Properties predicted by machine learning for known or invented materials.

ML-r2SCAN+rVV10 with HSE06 band edges run on Pr (0001) [P6_3/mmc]/RbLuO2 (0001) [R-3m] (remark: this method failed a lab check; 4f levels left out) finished: Schottky barrier to the conduction band = 4.44 eV
ML-hybrid DFT (HSE06) run on cordierite (Mg2Al4Si5O18), Ga-on-Mg substitution (remark: further charges may be stable) finished: (+/0) level relative to the valence band maximum = 5.25 eV
ML-r2SCAN+rVV10 run on CdZnTe2 (100) [P-4m2] [zincblende (110)] on a ZnIn2Se4 (001) [I-4] substrate, fit 4 (remark: this method failed a lab check) finished: work of interfacial separation = 0.48 J m-2
ML-r2SCAN+rVV10 run on Ca4LaTe5 [R-3m] finished: K0 = 45.3 GPa
ML-HSE06 + SOC run on InP/GaAs0.6875P0.3125 on InP(001) (remark: this method failed a lab check) finished: ΔEc (GaAs0.6875P0.3125 relative to InP) = 0.05 eV
ML-DFT (r2SCAN) run on CuMgPd2 [Fm-3m, no. 225] finished: K0 = 139 GPa
ML-RPBE run on ordered ZrSn0.75Si0.25 [Pmm2, no. 25], (111) surface finished: N adsorption energy (RPBE) = -1.28 eV
ML-RPBE run on Na3LiGePtO6 [P2_1, no. 4], (10-1) surface finished: H adsorption energy (RPBE) = -0.61 eV
ML-DFT (r2SCAN) run on SnV/a-ZrO2, interfacial oxygen 4.5 nm⁻² (remark: a learned potential made the glass) finished: unrelaxed W_sep = 2.31 J m-2
ML-DFT (r2SCAN) run on Hf6Ga6Ni28As5 [P4/mmm, no. 123] finished: predicted band-gap energy = 0.00 eV
ML-r2SCAN+rVV10 run on Zr3Al3C5 (0001) [P6_3/mmc] on a SnSe (100) [Pnma] substrate (remark: this method failed a lab check) finished: work of interfacial separation = 1.43 J m-2
ML-r2SCAN+rVV10 run on amorphous Ge7Te80Se13 (remark: a learned potential made the glass) finished: Young's modulus = 18.4 GPa